These calculated values have been blurred a little, so none is exact.

Approximate DFT-r2SCAN predicts the per-defect segregation energy for a Σ3(111) grain boundary in Mo with C in hole 1, in a 3-fold cell to be about -2.30 eV.
Question: For a (10$\bar{1}$5) grain boundary in ruthenium with oxygen occupying interstitial position 1, what is the per-defect segregation energy in approximate r2SCAN (VASP, on a learned potential's structure, cutoff ev: 450, mesh ang: 32, semicore: True)? Answer: about -2.07 eV.
In approximate r2SCAN (VASP, on a learned potential's structure, cutoff ev: 450, grain ang: 13, mesh ang: 32, relaxed ang: 9), the per-defect segregation energy associated with the Σ11(113) Cu GB in a 3-fold simulation cell with solute C inserted into interstitial void 1 is about -0.64 eV.
Evaluating the per-defect segregation energy for the W Σ9(114) grain boundary with O at interstitial site 1 (2× supercell) with approximate DFT-r2SCAN gives about -2.52 eV.
The per-defect segregation energy obtained with approximate r2SCAN (VASP, on a learned potential's structure, coarse mesh) for a Σ5(310) Cu grain boundary with O at interstitial sites 1, 2 and 3 is about -1.4 eV.
The predicted per-defect segregation energy for a (10-13) grain boundary in Ru with C for its roomy atom, using approximate HSE06 (VASP, on a learned potential's structure, mesh ang: 24), is 1.22 eV.
Question: For the Cu Σ11(113) grain boundary with C at interstitial sites 1 and 3 (3-fold supercell), what is the per-defect segregation energy in approximate r2SCAN (VASP, on a learned potential's structure, cutoff ev: 450, mesh ang: 32)? Answer: about -0.75 eV.
The entry for a (21$\bar{3}$0) grain boundary in ruthenium with carbon occupying interstitial position 2 records the approximate DFT-r2SCAN per-defect segregation energy as -1.44 eV.
For the Co Σ5(310) grain boundary with C at interstitial site 1, the per-defect segregation energy expected from approximate r2SCAN (VASP, cutoff ev: 450, mesh ang: 45) is -0.81 eV.
The per-defect segregation energy that approximate r2SCAN (Ansatz, relaxing) assigns to a Σ3(111) grain boundary in Ir with C at interstitial site 1 is -0.1 eV.
